Machine-learning estimates for known or invented materials (not calculations):

With ML-r2SCAN, we obtain for Cs2CaPuO6 (Fm-3m, cubic) a vibrational free energy (298 K) of 5 meV/atom. Calculations on Sr15ErSn9 (Pmn2_1, orthorhombic) with ML-r2SCAN yield a vibrational free energy (298 K) of -69 meV/atom. With ML-r2SCAN+U, we obtain for CrTa2O6 (C2/c, monoclinic) a vibrational free energy (298 K) of 42 meV/atom. Calculations on Hf14H14Cu2I2N4 (P-1, triclinic) with ML-r2SCAN+rVV10 yield a vibrational free energy (298 K) of 74 meV/atom. Calculations on Te4C3N (R-3m) with ML-r2SCAN yield a vibrational free energy (298 K) of 13 meV/atom. Calculations on Mo5N6 (P63/mcm) with ML-r2SCAN yield a vibrational free energy (298 K) of 61 meV/atom. With ML-r2SCAN+U, we obtain for NiCe2O4 (Pnma, orthorhombic) a vibrational free energy (298 K) of 14 meV/atom. Calculations on CaAl2SiO6 (Cc, monoclinic) with ML-r2SCAN yield a vibrational free energy (298 K) of 73 meV/atom. With ML-r2SCAN+rVV10, we obtain for Ca6MnTe3S4 (Pm, monoclinic) a vibrational free energy (298 K) of -24 meV/atom. Calculations on K2USb2Se6 (C2/m) with ML-r2SCAN+rVV10 yield a vibrational free energy (298 K) of -56 meV/atom. Calculations on Cd2MoO4(SeO3) (P2_1, monoclinic) with ML-r2SCAN yield a vibrational free energy (298 K) of 23 meV/atom. Calculations on CsRbH2Se2S8 (P-1, triclinic) with ML-r2SCAN yield a vibrational free energy (298 K) of -1 meV/atom. Calculations on Mg2CdZnSe4 (I-42m, tetragonal) with ML-r2SCAN yield a vibrational free energy (298 K) of -29 meV/atom. With ML-r2SCAN, we obtain for Na2Rh2Si3O10 (Fdd2) a vibrational free energy (298 K) of 64 meV/atom. With ML-r2SCAN+rVV10, we obtain for Mg2Ga2Se4S (P-3m1, trigonal) a vibrational free energy (298 K) of -20 meV/atom. Calculations on Mo3Pr3N (Fd-3m, cubic) with ML-r2SCAN yield a vibrational free energy (298 K) of -26 meV/atom.